At the ML-DFT-r2SCAN level, the (100) face of CuZn2 (Cmmm, no. 65) shows a work function of 4.50 eV.